Surrogate-model predictions

estimated HSE gives $\mathrm{Co_{i}}$-$\mathrm{Cl_{C}}$ in 4H-SiC a pair binding energy ($\mathrm{Cl_{C}}^{+1}$ + $\mathrm{Co_{i}}^{+1}$ -> ($\mathrm{Cl_{C}}$–$\mathrm{Co_{i}}$)$^{+2}$, isolated defects minus complex) of 0.8 eV.